According to ML-r2SCAN+rVV10, Mg3SbSe2 (space group No. 164) has a plasma frequency of 3.42 eV.
According to ML-r2SCAN+rVV10, the (0001) surface of Hf4GeC3 (space group P63/mmc) has an E_vac − EF of 4.99 eV.
At the ML-DFT-HSE06 level, RbLiBaO2 (space group No. 156) shows a predicted bandgap energy of 3.81 eV.
According to ML-DFT-r2SCAN, a-Sn0.6Ga0.16Ta0.12Si0.12O1.98 (remark: a learned potential made the glass) has a static relative permittivity εr of 13.2.